crystal & space group & method & remark & result \\
\hline
La$_3$InGe & Fmmm & ML-r2SCAN & - & predicted band gap 0.00 eV \\
interface between crystalline Hf$_3$TaN$_4$ and a-ZrO$_2$ & - & ML-r2SCAN & a learned potential made the glass; this method failed a lab check & effective work function (EWF) 4.08 eV \\
Ir6OsRuRh4 & Cmmm & ML-r2SCAN & - & bulk modulus 349 GPa \\
a-Al$_{14}$As$_{15}$Te$_{58}$Se$_{13}$ (at.%) & - & ML-r2SCAN & a learned potential made the glass & total dielectric constant (electronic + ionic) 21.9 \\